To the reader: each result here is what a machine-learned model estimates the named functional would give, not a calculation or measurement. Some random noise has been added.

Evaluating the binding energy (energy released when two neutral defects form a neutral pair) for a defect pair in SiGe, ordered as zinc blende (the real alloy is random) with the P-on-Si substitution next to Ag substituting for Si with ML-HSE06 gives 1.27 eV.
Density functional theory with ML-HSE06 puts the defect binding energy (pair and separate parts all uncharged, positive means bound) for substitutional As on the S site adjacent to one Mo atom adsorbed on the sheet in monolayer WS2 at 1.8 eV.
Next is a layer of Ag(111) on a substrate of YF3(111) (β-YF3 structure) with 4.2 atoms of Al per square nanometre sandwiched between them (remark: not checked against measurements), where ML-r2SCAN puts the work of separation (relaxed, with the impurity staying on whichever surface gives the lower energy) at 0.7 J/m².
Applied to a pair of adjacent defects in SiGe, ordered as zinc blende (the real alloy is random) comprising the Re-on-Si substitution and the Ba-on-Si substitution, ML-HSE06 gives the defect binding energy (pair and separate parts all uncharged, positive means bound) as 0.8 eV.
If you need the pair binding energy (neutral charge states, negative if unbound) for an empty Ge lattice site with the Na_Si substitutional defect as its nearest neighbour in SiGe, ML-HSE06 gives 2.08 eV.
Within ML-r2SCAN, the interface segregation energy for substitutional Se at an interface site in the Bi/Si(111) stack (remark: an idealized interface) comes to -2.05 eV.
Turning to the dopant-decorated vacancy SeBi3V in silicon, the ML-HSE06 vacancy-dopant cluster binding energy (amount by which the neutral cluster lies below all its isolated neutral parts) amounts to 7.7 eV.
In the case of the C_Al substitutional defect immediately neighbouring substitutional Nb on the Al site in LaAlO3, the neutral-pair binding energy (positive when the pair is more stable than its separate neutral parts) from ML-HSE06 is 0.4 eV.
